Surrogate-model predictions

{"formula": "Cmcm ZrSi2(001) on Fm-3m CdO(100)", "xc": "estimated r2SCAN+rVV10", "remark": "this method failed a lab check: work of separation", "work of separation [J/m^2]": 1.8}
{"formula": "Ge(100) (Fd-3m) covered by MgI2(01-11) (P-3m1)", "xc": "estimated r2SCAN+rVV10", "work of separation [J/m^2]": 0.5}
{"formula": "Ir2P(100) (Fm-3m) covered by Pt(111) (Fm-3m)", "xc": "estimated r2SCAN+rVV10", "work of separation [J/m^2]": 4.4}
{"formula": "RuAl(100) (Pm-3m) covered by Nb3Te(100) (Pm-3n)", "xc": "estimated r2SCAN+rVV10", "work of separation [J/m^2]": 5.2}
{"formula": "Li(110)–SiO2(0001) (quartz type) interface", "xc": "estimated r2SCAN+rVV10", "remark": "this method failed a lab check: a work of adhesion's change between two substrates", "work of separation [J/m^2]": 0.5}
{"formula": "NdBO3(011) (Pnma) covered by PbO(100) (Pbcm)", "xc": "estimated r2SCAN+rVV10", "work of separation [J/m^2]": 0.6}
{"formula": "OsP2(010) (Pnnm) covered by Fe3C(010) (Pnma)", "xc": "estimated r2SCAN+rVV10", "remark": "this method failed a lab check: work of separation", "work of separation [J/m^2]": 3.8}
{"formula": "AgInTe2(110) (I-42d) covered by TaMoN(001) (P4/nmm)", "xc": "estimated r2SCAN+rVV10", "remark": "this method failed a lab check: work of separation", "work of separation [J/m^2]": 0.9}
{"formula": "AlP(111)A (F-43m) covered by Pd(110) (Fm-3m)", "xc": "estimated r2SCAN+rVV10", "remark": "this method failed a lab check: work of separation", "work of separation [J/m^2]": 3.4}
{"formula": "Fm-3m ScAs(100) on P-3m1 Sc2C(01-11)", "xc": "estimated r2SCAN+rVV10", "work of separation [J/m^2]": 1.5}
{"formula": "I4/mmm SrGa4(101) on R3m KBrO3(11-20)", "xc": "estimated r2SCAN+rVV10", "remark": "this method failed a lab check: work of separation", "work of separation [J/m^2]": 0.9}
{"formula": "Imm2 Cu2SnTe3(101) on Cmc21 K2Se3(110)", "xc": "estimated r2SCAN+rVV10", "remark": "this method failed a lab check: work of separation", "work of separation [J/m^2]": 0.5}
{"formula": "Nb4AlC3(0001) (P6_3/mmc) covered by NbN(100) (Fm-3m)", "xc": "estimated r2SCAN+rVV10", "work of separation [J/m^2]": 3}
{"formula": "ThRh3(111) (Pm-3m) covered by AuSn(0001) (P6_3/mmc)", "xc": "estimated r2SCAN+rVV10", "work of separation [J/m^2]": 2.7}
{"formula": "Fm-3m NiSi2(111) on P-6m2 WC(10-10)", "xc": "estimated r2SCAN+rVV10", "work of separation [J/m^2]": 2.8}
{"formula": "GdVO4(110) (I4_1/amd) covered by ZnGeN2(100) (Pna2_1)", "xc": "estimated r2SCAN+rVV10", "work of separation [J/m^2]": 1}